Machine-learning estimates, not calculations

Formula  Theory  Remark  Result
Fd-3m Si(110) on R-3 La4Ti3O12(01-12)  ML-predicted r2SCAN+rVV10  -  work of separation (WoS) 1.3 J m-2
Fm-3m Ir(100) on R-3m TlErS2(0001)  ML-predicted r2SCAN+rVV10  this method failed a lab check: work of separation  work of separation (WoS) 1.07 J m-2
cubic KZnF3 (100) covered by tetragonal Y2BiO2 (001)  ML-predicted r2SCAN+rVV10  this method failed a lab check: work of separation  work of separation (WoS) 1.63 J m-2
rhombohedral CaGa2As2 (10-14) covered by cubic YbPd (111)  ML-predicted r2SCAN+rVV10  this method failed a lab check: work of separation  work of separation (WoS) 1.77 J m-2
K (110) on a Nb-terminated Nb2AlC (0001) substrate  ML-predicted r2SCAN+rVV10  this method has passed no lab check, and failed one on pairs that react  interfacial cleavage energy 1.01 J m-2
Fe (110) on a NbSi2 (11−21) substrate  ML-predicted r2SCAN+rVV10  this method has passed no lab check, and failed one on pairs that react  interfacial cleavage energy 4.06 J m-2
tetragonal WSi2 (110) covered by cubic YMg (100)  ML-predicted r2SCAN+rVV10  -  work of separation (WoS) 3.09 J m-2
tetragonal Ca4As2O (001) covered by cubic Cu (110)  ML-predicted r2SCAN+rVV10  this method failed a lab check: work of separation  work of separation (WoS) 1.47 J m-2
rhombohedral RbIO3 (11-20) covered by rhombohedral BiAlO3 (11-20)  ML-predicted r2SCAN+rVV10  -  work of separation (WoS) 0.88 J m-2
tetragonal Cu2CdSiTe4 (001) covered by tetragonal InGaAs2 (100) [zincblende (110)]  ML-predicted r2SCAN+rVV10  -  work of separation (WoS) 0.51 J m-2
P63/mmc Ti2AlN(0001) on R-3m RbDyO2(0001)  ML-predicted r2SCAN+rVV10  this method failed a lab check: work of separation  work of separation (WoS) 0.4 J m-2
cubic Rh (111) covered by monoclinic Ni3Sn4 (20-1)  ML-predicted r2SCAN+rVV10  -  work of separation (WoS) 3.49 J m-2
W (110) (Im-3m) covered by rhombohedral PdCoO2 (01-15)  ML-predicted r2SCAN+rVV10  -  work of separation (WoS) 3.68 J m-2
Ibam Ba2ZnAs2(110) on I-42d CuAlSe2(101)  ML-predicted r2SCAN+rVV10  -  work of separation (WoS) 0.86 J m-2
P-3m1 SrMg2N2(0001) on Fm-3m KCl(100)  ML-predicted r2SCAN+rVV10  -  work of separation (WoS) 0.27 J m-2
P4/mmm NbIr(100) on Fm-3m SrTe(100)  ML-predicted r2SCAN+rVV10  this method failed a lab check: work of separation  work of separation (WoS) 1.68 J m-2
orthorhombic BaSi2O5 (100) covered by cubic Co2FeAl (111)  ML-predicted r2SCAN+rVV10  this method failed a lab check: work of separation  work of separation (WoS) 0.25 J m-2
rhombohedral Al2O3 (11-23) covered by rhombohedral KHoS2 (10-11)  ML-predicted r2SCAN+rVV10  -  work of separation (WoS) 1.05 J m-2
CoAl(110) on Si-ended La2SiO5(010) (X1 oxyorthosilicate structure)  ML-predicted r2SCAN+rVV10  this method failed a lab check: a work of adhesion's change between two substrates  interfacial cleavage energy 0.9 J m-2
P4/mbm Nb3Si2(111) on Pnnm RuSb2(010)  ML-predicted r2SCAN+rVV10  this method failed a lab check: work of separation  work of separation (WoS) 2.71 J m-2
Al3Sc (111) on a MgTiO3 (0001) substrate  ML-predicted r2SCAN+rVV10  this method failed a lab check: a work of adhesion's change between two substrates  interfacial cleavage energy 0.97 J m-2
hexagonal CrSb (10-10) covered by tetragonal TaTe4 (100)  ML-predicted r2SCAN+rVV10  -  work of separation (WoS) 0.63 J m-2
monoclinic Ta2Te3 (20-1) covered by tetragonal V5Si3 (101)  ML-predicted r2SCAN+rVV10  -  work of separation (WoS) 1.46 J m-2
hexagonal MnTe (0001) covered by hexagonal Ti2AlC (0001)  ML-predicted r2SCAN+rVV10  this method failed a lab check: work of separation  work of separation (WoS) 2.28 J m-2